Output of a DFT surrogate for known or invented materials (not simulated directly)

1. amorphous Sn$_{27}$Si$_{6.3}$O$_{66.7}$: ML-r2SCAN+rVV10 (remark: a learned potential made the glass) density 5.7 g/cm³
2. amorphous Si51Zr49 oxide: ML-r2SCAN+rVV10 (remark: a learned potential made the glass) density 3.7 g/cm³
3. amorphous Nb63La33Ti4 oxide: ML-r2SCAN+rVV10 (remark: a learned potential made the glass) density 5.1 g/cm³
4. amorphous Sb24Ge38Te31Se7: ML-r2SCAN+rVV10 (remark: a learned potential made the glass) density 5.6 g/cm³
5. amorphous Hf$_{28.5}$Y$_{5.8}$O$_{65.7}$: ML-r2SCAN+rVV10 (remark: a learned potential made the glass) density 8.8 g/cm³
6. amorphous Zr38B55W7: ML-DFT-r2SCAN (remark: a learned potential made the glass) density 6.9 g/cm³
7. amorphous GePSe (atomic ratio Ge:P:Se = 45:11:44): ML-r2SCAN+rVV10 (remark: a learned potential made the glass) density 4.5 g/cm³
8. amorphous Si66B29Al5 oxynitride with 17% N: ML-r2SCAN+rVV10 (remark: a learned potential made the glass) density 2.2 g/cm³
9. amorphous Ca35Zr38Cu27: ML-DFT-r2SCAN (remark: a learned potential made the glass) density 4.1 g/cm³
10. amorphous Sn$_{17.3}$Al$_{11.9}$Zn$_{9.2}$O$_{61.6}$: ML-r2SCAN+rVV10 (remark: a learned potential made the glass) density 5.5 g/cm³
11. amorphous CoMoTa (atomic ratio Co:Mo:Ta = 59:33:8): ML-DFT-r2SCAN (remark: a learned potential made the glass) density 10.4 g/cm³
12. amorphous Ta$_{22.5}$Zn$_{10.6}$O$_{66.9}$: ML-r2SCAN+rVV10 (remark: a learned potential made the glass) density 7.4 g/cm³